Estimated by a model fitted to DFT

With estimated r2SCAN+rVV10, we obtain for TiSi2(001) (Fddd) deposited on BeTe(111)A (remark: this method failed a lab check: work of separation) a work of separation of 1.4 J/m².
With estimated r2SCAN+rVV10, we obtain for P63/mmc Ho(10-10) on Fd-3m HfW2(111) a work of separation of 4 J/m².
With estimated r2SCAN+rVV10, we obtain for InBO3(10-14) deposited on tetragonal BaTiO3(100) a work of separation of 1.2 J/m².
Calculations on LaTe(100) deposited on TaN(11-20) (P-62m) with estimated r2SCAN+rVV10 yield a work of separation of 2.3 J/m².